Machine-learning estimates, not calculations

## monoclinic HfO2, interstitial Co next to interstitial F
ML-estimated HSE06 results
pair binding energy (Co_i(0) + F_i(-1) → Co_i–F_i(-1)): 0.32 eV

## θ-Al2O3, Mo-on-Al substitution paired with one Co atom in an interstitial position at nearest-neighbour distance
ML-estimated HSE06 results
binding energy of the +2 complex: -0.36 eV